Surrogate-model predictions

## zircon-type ZrSiO₄, pair made of carbon substituting for zirconium and tellurium substituting for oxygen
surrogate HSE06 results
binding energy Eb for (C_Zr-Te_O)[4+] formed from C_Zr[1+] + Te_O[3+] (isolated defects minus complex): 3.43 eV

## bixbyite In₂O₃ (Ia-3, cubic), pair made of iron substituting for indium and hydrogen in an interstitial position
surrogate HSE06 results
binding energy Eb for (Fe_In-Hᵢ)[1+] formed from Fe_In[0] + Hᵢ[1+] (isolated defects minus complex): 0.13 eV